Properties predicted by machine learning.

Calculations on LiCoSnO4 (C2/c) with ML-r2SCAN+U (remark: without LO-TO splitting) yield a highest zone-center phonon of 673 cm-1.
Calculations on TaNi2B4 (Immm) with ML-GGA-PBEsol yield a resistivity at 300 K of 14.7 μΩ cm.
With ML-r²SCAN, we obtain for the (105) surface of Zr4Cd3 (I4/mmm) a surface energy of 1.48 J/m2.
With ML-r2SCAN+rVV10 with HSE06 band edges, we obtain for the cubic RbF (100)/cubic Cs2PbCl6 (100) heterointerface a valence offset (film less substrate) of -0.91 eV.